Surrogate-model predictions

crystal & symmetry & system & functional & remark & result \\
\hline
4H-SiC & - & Zr_Si–V_Si pair [0] & estimated HSE06 & - & migration barrier 5.47 eV \\
c-Si & - & substitutional Pd on the Si site next to a single Li interstitial & ML-predicted HSE06 & - & binding energy (positive if they attract) (Pd_Si(-1) + Li_i(+1) → Pd_Si–Li_i(0)) 0.68 eV \\
Y2O3 & Ia-3 & S_O-V_O pair in charge state 0, bixbyite & ML-predicted HSE06 & - & migration barrier 3.01 eV \\
ZrO2 & P42/nmc & B on interstitial sites in the -1 charge state, tetragonal & estimated r2SCAN & - & migration energy 1.51 eV \\
θ-Al2O3 & - & single Si atom replacing Al with Si at a site normally held by Al as its nearest neighbour & ML-estimated HSE06 & shallow levels aren't counted & transition level above valence band (0/-2) 6.53 eV \\
beta-Si3N4 & P63/m & Ga occupying one Si site next to Be at a site normally held by Si & ML-HSE06 & - & energy lowering upon pairing, Be_Si(-1) + Ga_Si(-1) → Be_Si–Ga_Si(-2) -0.32 eV \\
diamond-cubic Ge & No. 227 & vanadium interstitial neighboring the hydrogen interstitial & ML-HSE06 hybrid DFT & - & binding energy of the complex (Fermi level at the conduction band minimum, positive if bound) 1.48 eV \\
rhombohedral LaAlO3 & - & complex of a beryllium atom occupying a lanthanum site and calcium at a lanthanum site & ML-HSE06 & - & fixed-charge binding energy (q = +1) 0.6 eV \\
Hf0.5Zr0.5O2 in hafnia's polar orthorhombic form, with Hf and Zr in alternate (001) planes & - & yttrium atom occupying a zirconium site beside an As_O substitution & estimated HSE06 & shallow levels aren't counted & location of ε(+2/0) above the valence band edge 2.36 eV \\
m-HfO2 & - & interstitial C next to interstitial Cu & ML-HSE06 & - & binding energy (positive if they attract) (between neutral defects) 2.48 eV \\
hexagonal GaN & - & Sn_Ga-O_i pair & surrogate HSE06 & - & fixed-charge binding energy (q = -1) 1.06 eV \\
rutile GeO2 & - & nearest-neighbor pair of interstitial Mn and substitutional F on the O sublattice & ML-predicted HSE06 & - & complex binding energy for total charge +4 -0.99 eV \\
ZnO & P63mc & -3 state of K on Zn moving with a neighbouring V_Zn, wurtzite & surrogate HSE06 & - & migration barrier 1.52 eV \\
2H-MoS2 & P63/mmc & Ta substituting for Mo paired with Re at a site normally held by Mo at nearest-neighbour distance & ML-estimated HSE06 & - & binding energy (attraction positive) for Re_Mo(+1) + Ta_Mo(-1) → Re_Mo–Ta_Mo(0) 0.36 eV \\
crystalline InGaZnO4, with Ga and Zn ordered in rows & - & Re_Ga-Si_In pair & ML-estimated HSE06 & shallow levels aren't counted & +2/+1 charge-state transition energy above the VBM 2.61 eV \\
zinc-blende GaAs & F-43m & F_As-F_As pair & surrogate HSE06 & shallow levels aren't counted & (+2/0) level measured from the valence band maximum 0.65 eV \\
zinc-blende GaP & - & interstitial Co, q = +1 & ML-predicted r2SCAN & - & energy barrier for diffusion (excluding formation) 0.64 eV \\
2H-WSe2 & - & nearest-neighbor pair of substitutional Mo on the W sublattice and Ca in place of one W atom & estimated HSE06 & - & binding energy (positive if they attract) (Ca_W(-2) + Mo_W(0) → Ca_W–Mo_W(-2)) -0.11 eV \\